| formula | theory | free energy of grain boundary segregation [eV] |
|---|---|---|
| Sn in Ag at 900 K | ML-r²SCAN | -0.13 |
| strontium in palladium at 500 K | ML-r²SCAN | -1.11 |
| rhodium in aluminum at 400 K | ML-r²SCAN | -0.52 |
| manganese in silver at 800 K | ML-r²SCAN | -0.01 |
| Mo in Pd at 650 K | ML-r²SCAN | -0.17 |
| magnesium in tantalum at 600 K | ML-r²SCAN | -0.64 |
| titanium in palladium at 600 K | ML-r²SCAN | -0.02 |
| manganese in silver at 550 K | ML-r²SCAN | -0.01 |
| Re in Al at 450 K | ML-r²SCAN | -0.30 |
| lithium in tungsten at 600 K | ML-r²SCAN | -0.83 |
| Nb in Pt at 550 K | ML-r²SCAN | -0.07 |
| Al in Mo at 650 K | ML-r²SCAN | -0.23 |